According to ML-DFT (r2SCAN), Ca3In2WO9 (P-3m1, trigonal) has an estimated volume deformation potential of the band gap aV of 0.80 eV.

According to ML-DFT (r2SCAN), CaPd(CS3)2 (R-3, rhombohedral) has an estimated volume deformation potential of the band gap aV of 0.65 eV.

According to ML-r²SCAN+U, AlMoO3 (P1) has an estimated volume deformation potential of the band gap aV of -0.15 eV.

At the ML-DFT (r2SCAN) level, ThCu4N4 (P-1) shows an estimated volume deformation potential of the band gap aV of 0.38 eV.